Machine-learning estimates, not calculations

When iron replacing titanium next to silicon replacing titanium (Fe_Ti–Si_Ti) in anatase (TiO₂) is calculated with ML-predicted HSE, the binding energy (positive if they attract) (between neutral defects) is 0.17 eV.
We ran surrogate HSE on aluminum replacing magnesium next to the iron interstitial (Al_Mg–Feᵢ) in B1 MgO and found that its binding energy (positive if they attract) (between neutral defects) is 0.39 eV.
When aluminum replacing tungsten next to the nickel interstitial (Al_W–Niᵢ) in 2H-WSe₂ (P6₃/mmc) is calculated with estimated HSE, the binding energy (positive if they attract) (Al_W(-1) + Ni_i(+1) → Al_W–Ni_i(0)) is 0.81 eV.
We ran ML-HSE on aluminum replacing hafnium next to the zirconium vacancy (Al_Hf–V_Zr) in HfZrO₄ (Pc) (an ordered alloy) and found that its binding energy (positive if they attract) (Al_Hf(-1) + v_Zr(-4) → Al_Hf–v_Zr(-5)) is -0.04 eV.
We ran estimated HSE on Ba on Hf's site next to interstitial N in monoclinic HfO2 (P21/c) and found that its binding energy (positive if they attract) (Fermi level at mid-gap) is 0.84 eV.
When hafnium replacing aluminum next to the copper interstitial (Hf_Al–Cuᵢ) in sapphire (Al₂O₃) is calculated with estimated HSE, the binding energy (positive if they attract) (between neutral defects) is 2.36 eV.
When the copper interstitial next to the copper interstitial (Cuᵢ–Cuᵢ) in α-quartz SiO₂ is calculated with ML-estimated HSE, the binding energy (positive if they attract) (Cu_i(-1) + Cu_i(-1) → Cu_i–Cu_i(-2)) is 0.05 eV.
When indium replacing gallium next to lutetium replacing gallium (In_Ga–Lu_Ga) in alpha-GaN is calculated with ML-predicted HSE, the binding energy (positive if they attract) (In_Ga(0) + Lu_Ga(0) → In_Ga–Lu_Ga(0)) is -0.04 eV.
When C on Zn's site next to In on Zn's site in wurtzite ZnO (P63mc) is calculated with estimated HSE, the binding energy (positive if they attract) (between neutral defects) is 0.49 eV.
We ran estimated HSE on chlorine replacing oxygen next to zinc replacing indium (Cl_O–Zn_In) in c-In₂O₃ and found that its binding energy (positive if they attract) (Fermi level at mid-gap) is 1.1 eV.
We ran ML-predicted HSE on F on Ca's site next to Mg on Ca's site in CaF2 (Fm-3m) and found that its binding energy (positive if they attract) (F_Ca(-5) + Mg_Ca(0) → F_Ca–Mg_Ca(-5)) is 0.49 eV.
We ran ML-HSE on potassium replacing aluminum next to the nitrogen vacancy (K_Al–V_N) in wurtzite AlN (P6₃mc) and found that its binding energy (positive if they attract) (K_Al(-2) + v_N(+1) → K_Al–v_N(-1)) is 3.12 eV.